Estimates from a network trained on simulations for materials that may not exist (not calculations)

compound; symmetry; system; theory; remark; result
GaTh2C; P63/mmc, #194; Th_Ga–Ga_Th double antisite, charge: 0; ML-r2SCAN; -; defect formation energy E_form of a closely spaced antisite pair 3.06 eV
CdIn3AsTe4; P3m1; -; ML-r2SCAN+rVV10; -; modulus of rigidity 15.4 GPa
InxGa1−xAs (x = 0.875)/MgSe heterojunction, pseudomorphic on GaSb(001); -; -; ML-HSE06 + SOC; this method failed a lab check; valence band offset (In0.875Ga0.125As relative to MgSe) 1.68 eV
CsNaLiTlBr6; R3m; -; ML-HSE06; -; predicted VBM–CBM gap 2.23 eV